This document contains no calculations or measurements, only machine-learned estimates of what each named method would give. Some random noise has been added.

According to ML-estimated HSE06, the binding energy Eb for neutral defects (positive = bound) for a vacancy of Si next to Co on Si's site in zinc-blende SiGe (F-43m, an ordered alloy) equals about 0.4 eV.
Note that the ML-estimated HSE06 complex binding energy for neutral defects (energy cost of separating the pair) for a vanadium interstitial neighboring a F interstitial in CuAu-I ordered GaInAs₂ (No. 115, ordered alloy) is 1.1 eV.
The ML-estimated HSE06 value of the binding energy (positive if they attract) (between neutral defects) for a Sn dopant on a Si site paired with a Br dopant on a Ge site in zinc blende Si0.5Ge0.5 (F-43m, no. 216, an ordered alloy) is 0.66 eV.
Using ML-estimated HSE06, we find that the association energy (> 0 is attractive) for neutral pair from neutral constituents for C in an interstitial position adjacent to Li in an interstitial position (C_i–Li_i) in monoclinic ZrO2 is 2.4 eV.
The binding energy (positive if they attract) (between neutral defects) for the Na_i-Li_Ge complex in α-quartz germanium oxide, according to ML-estimated HSE06, is 5.3 eV.
In the case of chlorine substituting for S as a nearest neighbour of carbon substituting for S in single-layer MoS₂, the neutral-pair binding energy (positive when the pair is more stable than its separate neutral parts) from ML-estimated HSE06 is 2.0 eV.
For the In(101)/MoSi-terminated Mo₃Si(001) stack with 5.9 chlorine atoms per square nanometre between the layers (remark: this method has passed no lab check, and failed one on pairs that react), the relaxed work of separation (cost per unit area of detaching the film, with the impurity on the more favourable face) expected from ML-estimated r2SCAN+rVV10 is 0.86 J m⁻².
With the ML-estimated HSE06 functional, the binding energy of the complex (neutral defects, positive if bound) for a Mn-on-Si substitution neighboring a Mg-on-Si substitution in zinc-blende Si0.5Ge0.5 (ordered alloy) works out to 0.9 eV.
Turning to zinc occupying one Ge site at an interface site in the Nb₅Si₃ (relaxed from COD 1528784)/Ge(111) stack (remark: an idealized interface), the ML-estimated r2SCAN best-site segregation energy amounts to -1.14 eV.
The entry for the Sc_i defect at the junction of Bi (arsenic type) and Si(100) (remark: an idealized interface) records the ML-estimated r2SCAN best-site segregation energy (interface minus semiconductor interior) as -1.30 eV.
